Estimates for ideal, clean interfaces

| crystal | theory | remark | work of separation [J m⁻²] |
|---|---|---|---|
| cubic V₃Sb(100)/cubic SrTl(111) stack | ML-r2SCAN+rVV10 | - | 2.1 |
| hexagonal AuSn(0001)/monoclinic Hf₂Te(001) stack | ML-r2SCAN+rVV10 | - | 1.44 |
| cubic RuAl(110)/rhombohedral AgInO₂(011̄2) stack | ML-r2SCAN+rVV10 | this method failed a lab check: work of separation | 2.04 |
| P63/mmc Lu(10-10) on P-3m1 PdTe2(0001) | ML-r2SCAN+rVV10 | - | 2.73 |